Estimated by a model fitted to DFT

According to ML-estimated HSE06, P on Si's site next to interstitial Li in beta-Si3N4 (space group P63/m) has a complex binding energy for total charge 0 of 1.71 eV. According to ML-predicted r2SCAN, vacancy-assisted I on Ge sites (with V_Ge) with charge +2 in Ge (diamond-cubic) has a migration energy of 1.51 eV. According to ML-estimated HSE06, La on In's site next to N on As's site in In0.5Ga0.5As, with In and Ga in alternate (001) planes (the real alloy is mostly random) has a stabilization energy of the pair in La_In(0) + N_As(0) → La_In–N_As(0) of 0.56 eV. At the estimated r2SCAN level, interstitial O diffusion in GaP (space group F-43m) (zinc-blende, charge -2) shows a migration barrier of 1.8 eV. According to ML-estimated HSE06, Ca on Ga's site next to interstitial C in zinc-blende GaAs (remark: shallow levels aren't counted) has a +1/0 level, VBM-referenced of 0.38 eV. According to estimated HSE06, substitutional Y on the Ga sublattice next to interstitial Li in beta-Ga2O3 (space group C2/m) has a binding energy (positive if they attract) (Y_Ga(0) + Li_i(+1) → Y_Ga–Li_i(+1)) of 0.07 eV. According to estimated HSE06, the N_O-S_O pair in monoclinic ZrO2 has a binding energy (positive if they attract) (N_O(+3) + S_O(+2) → N_O–S_O(+5)) of 1.39 eV. At the ML-estimated r2SCAN level, W_i^0 in α-Al2O3 shows a rate-limiting migration barrier of 2.58 eV. At the ML-estimated HSE06 level, a complex of substitutional Ge on the Mo sublattice and a Nb_Mo substitution in bulk 2H-MoS2 shows a binding energy at E_F = the valence band's top of -0.07 eV. According to surrogate HSE06, Mg at a substitutional site adjacent to a vanadium interstitial in carbon (space group Fd-3m) has a binding energy of the complex ((Mg_C–vanadium_i)^{0} from Mg_C^{-} + vanadium_i^{+}, isolated defects minus complex) of 4.92 eV. At the ML-HSE06 level, a nearest-neighbor pair of a Be_i interstitial and a Zr atom occupying an In site in bixbyite In2O3 shows a defect-pair binding energy for Zr_In(+1) + Be_i(+2) → Zr_In–Be_i(+3) of -0.73 eV. At the ML-estimated HSE06 level, the Cl_N-La_B complex in BN (space group F-43m) shows a reaction energy gain for Cl_N(+1) + La_B(0) → Cl_N–La_B(+1) of 0.9 eV. According to ML-estimated HSE06, a complex of a vacancy left by a missing Hf atom and an extra Cu atom between lattice sites at nearest-neighbour separation in HfZrO4 (space group Pc) (an ordered alloy) has a binding energy for v_Hf(-1) + Cu_i(+2) → v_Hf–Cu_i(+1) of 2.56 eV. According to ML-predicted HSE06, silicon at a carbon site paired with a carbon vacancy in 4H-SiC has an association energy for Si_C(0) + v_C(+1) → Si_C–v_C(+1) of 0.98 eV. According to ML-estimated HSE06, a complex of Y in place of one Hf atom and a K interstitial in HfO2 (space group Pca21) (remark: shallow levels aren't counted) has a 0/-2 thermodynamic level (from VBM) of 5.75 eV. At the ML-HSE06 level, the Sb_Ga-Cu_i complex in wurtzite GaN (space group P63mc) shows a pair binding energy at total charge +1 of 1.49 eV. At the surrogate HSE06 level, a complex of a Ga_P substitution and an O_i interstitial in zinc-blende InP (space group F-43m) shows a binding energy (positive if they attract) (Ga_P(+1) + O_i(0) → Ga_P–O_i(+1)) of 0.51 eV. According to ML-HSE06, a complex of the Cl interstitial and substitutional C on the Ti site at nearest-neighbour separation in tetragonal SrTiO3 has an energy gain upon C_Ti(+1) + Cl_i(+1) → C_Ti–Cl_i(+2) of 0.82 eV. At the surrogate HSE06 level, C substituting for Zn next to a Hf atom occupying a Zn site in zinc-blende ZnSe shows a binding energy (positive if they attract) (C_Zn(0) + Hf_Zn(+2) → C_Zn–Hf_Zn(+2)) of 0.69 eV. At the ML-predicted HSE06 level, interstitial Li next to interstitial O in wurtzite BeO shows a binding energy of the -1 complex of 2.3 eV. According to ML-estimated HSE06, a complex of a vanadium interstitial defect and a Pt substitutional in diamond cubic Si has a binding energy of the complex ((Pt(Si)–vanadium(i))^× formed from Pt(Si)′ + vanadium(i)^•, > 0 is attractive) of 1.47 eV. At the ML-r2SCAN level, the 0 state of the interstitial Fe atom in LiTaO3 (rhombohedral) shows a migration enthalpy of 0.85 eV. At the surrogate HSE06 level, Be on Si's site next to interstitial Na in orthorhombic Si2N2O (remark: shallow levels aren't counted) shows a (+1/0) level measured from the valence band maximum of 0.2 eV. At the estimated HSE06 level, the Ag_Si substitutional defect and substitutional Zn on the Si site side by side in hafnon (HfSiO4) (remark: shallow levels aren't counted) shows a transition level below conduction band (-3/-4) of 4.36 eV.